Estimated by a model fitted to DFT

## rock-salt PaN (111) on top of orthorhombic KAuO2 (001)
ML-r2SCAN+rVV10 results
remark: this method failed a lab check: work of separation
work of separation: 0.6 J/m^2

## Pnma SrCaGe(100) on P-31m CaSb2O6(11-20)
ML-r2SCAN+rVV10 results
work of separation: 2.1 J/m^2

## tetragonal Ti2N (111) on top of fcc Pd (100)
ML-r2SCAN+rVV10 results
work of separation: 5 J/m^2

## monoclinic Co2Al9 (101) on top of cubic LaMg2 (111)
ML-r2SCAN+rVV10 results
work of separation: 2.7 J/m^2